Estimated by a model fitted to DFT

wurtzite gallium nitride [P6₃mc], carbon–fluorine complex (Cᵢ–Fᵢ) | estimated HSE06 | complex binding energy (positive = bound) for Fermi energy at the conduction band edge 0.71 eV
diamond-cubic germanium [Fd3̄m], vacancy–nickel complex (V_Ge–Niᵢ) | ML-HSE06 (remark: shallow levels aren't counted) | acceptor level (0/-) above E_v 0.14 eV
polar orthorhombic hafnia, indium–vacancy pair moving on the hafnium sublattice, q=-5 | surrogate HSE06 | migration barrier 2.4 eV
4H-SiC [P63mc], Al on Si's site next to Bi on C's site | surrogate HSE06 | complex binding energy (positive = bound) for neutral defects 3.32 eV